Approximate values: calculated results with some random noise added.

The approximate r²SCAN number for the transition level above valence band (+1/0) of the F–Se complex (F$_\text{i}$–Se$_\text{Si}$) in diamond cubic Si is 0.4 eV.
In this work, the transition level above valence band (+1/-1) for S on O's site next to interstitial H in β-Ga2O3 (C2/m) (remark: at or just beyond a band edge in HSE06) at the approximate r²SCAN level is about 3.4 eV.
For the transition level above valence band (+1/-1) for S on O's site next to interstitial K in α-quartz SiO2 (P3221) (remark: S_O–K_i(+1) is lower with its parts further apart; the host may rearrange around S_O–K_i(-1)), the approximate HSE value is 6.20 eV.
Result for the Si–N complex (Si$_\text{Ga}$–N$_\text{O}$) in monoclinic Ga$_{2}$O$_{3}$, approximate HSE level, transition level above valence band (+1/0): about 1.9 eV.
Approximate HSE transition level above valence band (+1/0) for As on Si's site next to C on Si's site in diamond cubic Si (Fd-3m): -0.35 eV.
Approximate r²SCAN transition level above valence band (+1/0) for the S–Mg complex (S$_\text{N}$–Mg$_\text{B}$) in BN (F$\bar{4}$3m): about 0.07 eV.
The value we adopt for the approximate HSE transition level above valence band (0/-1) of the Si–Be complex (Si$_\text{As}$–Be$_\text{Ga}$) in zinc blende GaAs (F$\bar{4}$3m) is about -0.3 eV.
Turning to the Si–La complex (Si$_\text{Hf}$–La$_\text{Zr}$) in ordered Hf$_{0.5}$Zr$_{0.5}$O$_{2}$ (Pc, alloy in an ordered configuration), the approximate PBE0 transition level above valence band (0/-1) amounts to about 1.14 eV.
